Surrogate-model predictions

Q: What does ML-r2SCAN+rVV10 give for thorium monotelluride (100) grown on aluminum (100)?
A: The work of separation W$_{sep}$ is 3.14 J/m².

Task: estimate the ML-r2SCAN+rVV10 result for yttrium sesquicarbide (100) grown on lanthanum fluorosulfide (101) (remark: this method failed a lab check: work of separation).
Answer: work of separation W$_{sep}$ 1.55 J/m²

Task: estimate the ML-r2SCAN+rVV10 result for iron platinum (101) grown on germanium selenide (100) (remark: this method failed a lab check: work of separation).
Answer: work of separation W$_{sep}$ 1.39 J/m²

Task: estimate the ML-r2SCAN+rVV10 result for gadolinium antimonide (100) grown on tribarium silicate (001) (remark: this method failed a lab check: work of separation).
Answer: work of separation W$_{sep}$ 0.81 J/m²